# Surrogate-model predictions for real and hypothetical materials

Within ML-DFT (r2SCAN), WP2 on Si(001) is found to have a γ_int of 1.4 J/m².

Within ML-r2SCAN, quasi-harmonic to first order, Ti3Au2Ni2 in P-62m is found to have a mean linear thermal expansion coefficient at 300 K from r2SCAN of 11 10⁻⁶/K.

Within ML-DFT (r2SCAN), yttrium zirconium lanthanum oxide glass (Y0.67Zr0.18La0.15O1.59) (remark: a learned potential made the glass) is found to have a static dielectric constant of 21.

Within ML-hybrid DFT (HSE06), Se-Sb-As-Ge glass (19 at.% Sb, 9 at.% As and 8 at.% Ge, balance Se) (remark: a learned potential made the glass) is found to have an estimated band gap Eg excluding band-tail states of 2.1 eV.